Formula & Symmetry & Method & Bulk modulus [GPa] \\
\hline
Ti$_{60}$Ga$_9$Cu$_6$Ge$_3$Pt$_2$ & Pmmm, #47 & ML-DFT (r2SCAN) & 126 \\
Tm$_3$ScS$_6$ & C2/m, #12 & ML-DFT (r2SCAN) & 61 \\
Sc$_4$IrTe$_2$Se & P$\bar{4}$2m, #111 & ML-DFT (r2SCAN) & 72 \\
LaC9 & C2/m & ML-r2SCAN+rVV10 & 138 \\
Dy$_5$Co(GaO$_3$)$_6$ & P$\bar{3}$, #147 & ML-DFT (r2SCAN) & 198 \\
C$_8$H$_6$Br$_2$Cl$_2$CuN$_4$ & P2$_1$/c, #14 & ML-r2SCAN+rVV10 & 16 \\
LiHf$_2$Co$_2$AgSn$_2$ & R3m, #160 & ML-DFT (r2SCAN) & 127 \\
TaCr$_4$B$_8$Mo & P422, #89 & ML-DFT (r2SCAN) & 273 \\
BaSrGe$_3$O$_8$ & P4$_2$/mmc, #131 & ML-DFT (r2SCAN) & 94 \\
ZnSnI$_4$ & C2/m, #12 & ML-r2SCAN+U+rVV10 & 15 \\
SmCuFe & C2/m, #12 & ML-DFT (r2SCAN) & 81 \\
Ba2MnO3 & Pnma & ML-r2SCAN+U & 77 \\
Sr$_2$Ca$_5$Sn$_7$N$_{14}$ & Fdd2, #43 & ML-DFT (r2SCAN) & 102 \\
NaMn$_2$Mg$_2$CrV$_4$O$_{16}$ & C2/m, #12 & ML-DFT (r2SCAN) & 110 \\
Pd$_5$Te$_7$ & C2/m, #12 & ML-DFT (r2SCAN) & 64 \\
Np$_7$GaAg$_7$AsO$_{24}$ & R$\bar{3}$c, #167 & ML-DFT (r2SCAN) & 138 \\
La6Cu2NiSb9Ir8Rh4 & P1 & ML-DFT (r2SCAN) & 137 \\
Sr2AuAs2 & C2/m & ML-DFT (r2SCAN) & 52 \\
CaScAlSiO$_6$ & P2$_1$/c, #14 & ML-DFT (r2SCAN) & 129 \\
CaMg$_{14}$V$_{14}$SnAu$_2$ & Pmmm, #47 & ML-DFT (r2SCAN) & 65 \\
LaSeS$_3$ & Pnma, #62 & ML-DFT (r2SCAN) & 49 \\
MgCoW$_4$ & Pmma, #51 & ML-r2SCAN+rVV10 & 204 \\
Ba$_4$AgAsS$_3$ & P6$_3$/mmc, #194 & ML-DFT (r2SCAN) & 45 \\
KRbNa$_2$Ca$_2$I$_6$Br$_2$ & Cc, #9 & ML-DFT (r2SCAN) & 14 \\